Machine-learning estimates, not calculations

compound & theory & remark & work per unit area to separate the interface into two free surfaces [J/m²] \\
\hline
P4/mmm MnGa(001) on R-3m RbNdSe2(10-11) & estimated r²SCAN+rVV10 & this method failed a lab check: work of separation & 1.02 \\